a Ru3Sr gate electrode on ZrO2 was studied in ML-DFT-r2SCAN (remark: a learned potential made the glass), where its work of separation W_sep without relaxation equals 2.42 J/m^2. Within ML-r2SCAN with hybrid band edges, the Al0.5Sc0.5O1.29N0.14/Si interface (remark: a learned potential made the glass; this method failed a lab check) is found to have a ΔE_c (Al0.5Sc0.5O1.29N0.14 relative to Si) of 1.55 eV.